Crystal  Symmetry  Case  Method  Remark  Trap level Et − Ev (0/1−) [eV]
ordered ZnTe0.2S0.8  I-4m2  Mg replacing Zn (MgZn)  ML-r2SCAN with HSE06 band edges  further charges may be stable  2.48
Na3P7  P212121  Ge replacing P (GeP)  ML-DD-RSH-CAM  further charges may be stable  0.84
CsRbTiTe3  C2/m  Te vacancy  ML-HSE06  further charges may be stable  1.78
O13Tl8W3  P2  vanadium replacing W  ML-r2SCAN with HSE06 band edges  further charges may be stable  0.67
BZT (Ba3O9Ta2Zn)  -  Tb replacing Zn (TbZn)  ML-r2SCAN with HSE06 band edges  further charges may be stable; 4f levels left out  4.71
PaRb2Sc2Te6  C2/m  Sr replacing Rb (SrRb)  ML-HSE06  further charges may be stable  1.82
CuKS  Pnma  P replacing S (PS)  ML-r2SCAN+rVV10 with HSE06 band edges  further charges may be stable  1.71
CuGaSe5Y2  Cmc21  missing Cu atom (VCu)  ML-HSE06  further charges may be stable  0.06
Al5As2LiP6Te5  P-1  missing Li atom (VLi)  ML-r2SCAN+rVV10 with HSE06 band edges  further charges may be stable  0.28
Ba3Nb2O18P4  P-1  K replacing Ba (KBa)  ML-HSE06  further charges may be stable  0.84
MgBeSn2Sb4  I-4  Sb vacancy  ML-r2SCAN with HSE06 band edges  further charges may be stable  0.25
InPS4  I-4  S-on-In antisite (SIn)  ML-HSE06  further charges may be stable  1.21
Zr3N4  I-43d  Sm on Zr's site  ML-r2SCAN with HSE06 band edges  further charges may be stable; 4f levels left out  0.00
BaP3  C2/m  Sn replacing P (SnP)  ML-r2SCAN+rVV10 with HSE06 band edges  further charges may be stable  0.49
NdS4Ta  C2/c  native Ta interstitial (Ta_i)  ML-r2SCAN with HSE06 band edges  further charges may be stable; 4f levels left out  2.16
Be2Cl6Te7  Pnnm  O replacing Cl (OCl)  ML-r2SCAN+rVV10 with HSE06 band edges  further charges may be stable  0.53